Estimates, from a fitted model

Columns: ML-estimated heat of formation [eV atom⁻¹]; ML-estimated linear thermal expansion coefficient [10⁻⁶/K]; ML-estimated room-temperature thermal conductivity [W/(cm K)]
Rb₂SeI₆, -0.72, 43, 0.00458
MgSi₃F₁₄, -3.5, 23, 0.0254
Ho₃In₃Pd₁₉, -0.67, 12, 0.392
BaBi2Se4, -0.9, 16, 0.0061
Na₃ScCl₆, -2.2, 30, 0.0152
Y4Si3O12, -3.7, 5.0, 0.0483
CrCa₅O₈ (P2₁/c), -2.9, 13, 0.0282
InN₂, 0.32, 8, 0.286